Estimates from a network trained on simulations (not calculations):

[ML-r2SCAN+rVV10] Cd2Cl14Cs3Mg2Rb3 [I4/mmm, no. 139]: CBM effective mass = 0.50 m_e
[ML-r2SCAN meta-GGA] GaGeN3Zn [Cc, no. 9], (010) facet, from the bulk band edges: IP = 6.04 eV
[ML-r2SCAN+rVV10] non-crystalline Ge0.1As0.06Te0.44Se0.4 (remark: a learned potential made the glass): density ρ = 4.98 g/cm³
[ML-r2SCAN+rVV10] La2CoSb4 [P-4m2]: bare plasma frequency ωpl = 3.57 eV
[ML-r2SCAN+rVV10] amorphous Ti63Si37 oxide (remark: a learned potential made the glass): modulus of elasticity = 84 GPa
[ML-r2SCAN meta-GGA] amorphous Si51Y27Ta22 oxynitride with 25% N (remark: a learned potential made the glass): estimated band gap Eg including band-tail states = 3.01 eV
[ML-r2SCAN meta-GGA] IrSi on GaN(10-10): areal energy density of the interface = 1.55 J m-2
[ML-HSE06 hybrid DFT] As4Sr3 [Fdd2, no. 43], S atom occupying an As lattice site (remark: further charges may be stable): (+/0) thermodynamic transition level above the valence band edge = 0.50 eV
[ML-r2SCAN meta-GGA] As2CuNi [P-3m1, no. 164], Cu_Ni + Ni_Cu antisite pair, charge: 0: E_f (close antisite pair) = 0.51 eV
[ML-r2SCAN+rVV10] ThNI (2L) (remark: this method failed a lab check): work of adhesion = 0.277 J m-2
[ML-HSE06 hybrid DFT] ZnB4O7 [Pmn21]: ε∞ = 3.04
[ML-r2SCAN+rVV10] non-crystalline Ti0.41Zr0.3Zn0.29O1.71 (remark: a learned potential made the glass): density ρ = 4.88 g/cm³
[ML-r2SCAN meta-GGA] ZnO (10-10) covered by CrSi: areal energy density of the interface = 1.47 J m-2
[ML-r2SCAN meta-GGA] H-doped Ti at 550 K: grain boundary segregation free energy = 0.01 eV
[ML-r2SCAN+rVV10] amorphous Zn53In23Ga14Mg10 oxide (remark: a learned potential made the glass): E_form = -1.79 eV/atom
[an ML model of an optimally tuned hybrid with spin-orbit coupling] F6Mg4O [P42/nmc, no. 137]: estimated bandgap energy = 10.25 eV
[ML-r2SCAN+rVV10] BeCd2P2SnTe2 [P-4m2, no. 115]: estimated bandgap energy = 0.54 eV
[ML-HSE06 hybrid DFT] K3Ca3AlP4 [P63mc], (10-10) surface, from the bulk band edges: IP = 2.42 eV
[ML-r2SCAN meta-GGA] BaO5Sr4 [R3m, no. 160], (11-20) facet: IP = 3.42 eV
[ML-r2SCAN meta-GGA] O6RuSr2Tm [Fm-3m, no. 225]: CBM effective mass = 0.80 m_e
[ML-HSE06+SOC] Zn0.75Mg0.25Se/GaAs on InP(001) (remark: this method failed a lab check): VBM of Zn0.75Mg0.25Se relative to GaAs = -1.16 eV
[ML-r2SCAN meta-GGA] Ti2Po [Cmcm]: bare plasma frequency ωpl = 2.21 eV
[ML-r2SCAN+rVV10 with HSE06 band edges] 1L SnSe2/ZrSiSe (remark: this method failed a lab check): n-type Schottky barrier = 0.21 eV
[ML-r2SCAN meta-GGA] amorphous SiO2/HfO2 with an oxide layer of 75% Sr and 25% Na (remark: a learned potential made the glass; this method failed a lab check; the HfO2 is largely crystalline): threshold voltage shift = -1.323 V
[ML-HSE06+SOC] MgS0.9375Te0.0625/Si0.9375Ge0.0625 on InP(001) (remark: this method failed a lab check): VBM of MgS0.9375Te0.0625 relative to Si0.9375Ge0.0625 = -1.68 eV
[ML-r2SCAN+rVV10] Mg2Sb3Te8Y [C2/m, no. 12]: estimated bandgap energy = 1.00 eV
[ML-DFT (PBEsol)] B3CaF18O4Pt4 [F-43m, no. 216]: G-modulus = 19.5 GPa
[ML-r2SCAN with HSE06 band edges] AlGaSb2 (110) covered by PdSn3 (remark: this method failed a lab check): n-type Schottky barrier = 0.52 eV
[ML-r2SCAN meta-GGA] ScAl5O8(OH)2 [C2], at 300 K: phonon thermal conductivity of the isotopically pure crystal = 14.5 W m-1 K-1
[ML-r2SCAN meta-GGA] Na2HgGeS4 [I-42m], Hg and Na on each other's sites, charge: 0: E_f (close antisite pair) = 0.46 eV
[ML-r2SCAN+rVV10] C16H18NOsS2 [P-1, no. 2]: CBM effective mass = 9.4 m_e
[ML-r2SCAN+rVV10] ZrGaP4S10 [P-1], (1-10) surface: IP = 5.71 eV